{"compound": "R-3m RbErS2(10-14) on Fm-3m MgO(100)", "method": "ML-r²SCAN+rVV10 with HSE06 band edges", "remark": "4f levels left out", "electron barrier from MgO into RbErS2 [eV]": -2.17}
{"compound": "Fm-3m BaF2(110) on Fm-3m Mg2Si(110)", "method": "ML-r²SCAN+rVV10 with HSE06 band edges", "electron barrier from Mg2Si into BaF2 [eV]": 1.47}
{"compound": "orthorhombic Sb2Se3(100)/cation-ordered rock-salt Li3NbO4(110)", "method": "ML-r²SCAN+rVV10 with HSE06 band edges", "electron barrier from Li3NbO4 into Sb2Se3 [eV]": -2.28}
{"compound": "rhombohedral RbYS2(10-11)/hexagonal BeO(11-20)", "method": "ML-r²SCAN+rVV10 with HSE06 band edges", "electron barrier from BeO into RbYS2 [eV]": -3.84}
{"compound": "Fm-3m LiF(100) on Fm-3m SrF2(111), fit 3", "method": "ML-r²SCAN+rVV10 with HSE06 band edges", "electron barrier from SrF2 into LiF [eV]": 2.74}
{"compound": "orthorhombic Bi2S3(100)/rhombohedral RbIO3(11-20)", "method": "ML-r²SCAN+rVV10 with HSE06 band edges", "electron barrier from RbIO3 into Bi2S3 [eV]": -1.12}
{"compound": "orthorhombic KAuO2(011)/cubic GaSb(100)", "method": "ML-r²SCAN+rVV10 with HSE06 band edges", "electron barrier from GaSb into KAuO2 [eV]": 0.14}
{"compound": "orthorhombic perovskite NdGaO3(110)/t-ZrO2(001)", "method": "ML-r²SCAN+rVV10 with HSE06 band edges", "remark": "4f levels left out", "electron barrier from ZrO2 into NdGaO3 [eV]": 0.38}